Ge18H18N4NiO6 (P-1) was studied in ML-r²SCAN+rVV10, where its Poisson's ratio equals 0.251.
Cu7Sb3 (R3m) was studied in ML-r²SCAN+rVV10, where its Poisson's ratio equals 0.363.
ZnHfZrCu (P4mm) was studied in ML-DFT-r2SCAN, where its Poisson's ratio equals 0.345.
Ca4TaSi7Ru7 (Cm) was studied in ML-DFT-r2SCAN, where its Poisson's ratio equals 0.263.
RbHg2 (Imma) was studied in ML-DFT-r2SCAN, where its Poisson's ratio equals 0.341.
Within ML-DFT-r2SCAN, Mn15In (P-6m2) is found to have a Poisson's ratio of 0.223.
Sr6CaTi(EuO3)6 (R-3) was studied in ML-DFT-r2SCAN, where its Poisson's ratio equals 0.278.
Within ML-DFT-r2SCAN, Y2Pt6Ga (C2/m) is found to have a Poisson's ratio of 0.354.
Ni4Si3B (Pm) was studied in ML-DFT-r2SCAN, where its Poisson's ratio equals 0.291.
Ba2Pt5Si4 (C2/m) was studied in ML-DFT-r2SCAN, where its Poisson's ratio equals 0.349.
Mn4Nb2Co3Ni (P-42m) was studied in ML-DFT-r2SCAN, where its Poisson's ratio equals 0.274.
Cr4TaN4 (I4/m) was studied in ML-DFT-r2SCAN, where its Poisson's ratio equals 0.231.
Zn2Pd3Rh2 (C2) was studied in ML-DFT-r2SCAN, where its Poisson's ratio equals 0.352.
Within ML-DFT-r2SCAN, Pd9Zn10 (Immm) is found to have a Poisson's ratio of 0.345.
Within ML-DFT-r2SCAN, CrTiCuO4 (Cc) is found to have a Poisson's ratio of 0.338.
Pt2GeO6 (C2/m) was studied in ML-r²SCAN+rVV10, where its Poisson's ratio equals 0.242.
Within ML-r²SCAN+rVV10, Al2SiO5 (Pnnm) is found to have a Poisson's ratio of 0.253.
Ru2O5 (Pmmn) was studied in ML-r²SCAN+U+rVV10, where its Poisson's ratio equals 0.309.
Within ML-DFT-r2SCAN, 6H-Ba3GdRu2O9 is found to have a Poisson's ratio of 0.321.
Within ML-DFT-r2SCAN, Tb4Mn3Fe3Si10 (Pm) is found to have a Poisson's ratio of 0.197.
La2SrPdRh2Sn3 (Amm2) was studied in ML-DFT-r2SCAN, where its Poisson's ratio equals 0.331.
Mg4Pt5Cu (P4/mmm) was studied in ML-DFT-r2SCAN, where its Poisson's ratio equals 0.318.
Within ML-DFT-r2SCAN, Mg2Zr2In5Rh4Au2 (P-6m2) is found to have a Poisson's ratio of 0.354.
Within ML-DFT-r2SCAN, CsNa2In10Pd2 (C2/m) is found to have a Poisson's ratio of 0.302.
Within ML-DFT-r2SCAN, SrZrF6 (I41/a) is found to have a Poisson's ratio of 0.334.
BaRu4As12 skutterudite was studied in ML-DFT-r2SCAN, where its Poisson's ratio equals 0.245.
Ba4In3Ga (Pmm2) was studied in ML-DFT-r2SCAN, where its Poisson's ratio equals 0.262.
Within ML-DFT-r2SCAN, Ag2AlGe (P21/m) is found to have a Poisson's ratio of 0.369.
Within ML-r²SCAN+rVV10, AlSn3Sb3 (P3m1) is found to have a Poisson's ratio of 0.253.
Sc6PtGa2 (Immm) was studied in ML-DFT-r2SCAN, where its Poisson's ratio equals 0.278.
Ti6RhCd5 (Immm) was studied in ML-DFT-r2SCAN, where its Poisson's ratio equals 0.320.
Within ML-DFT-r2SCAN, MgNiAg2 (Cmcm) is found to have a Poisson's ratio of 0.347.